# Properties predicted by machine learning (not first-principles results)

Sr4Ba3Zn in Pmm2 was studied in ML-DFT (r2SCAN), where its T_D equals 121 K.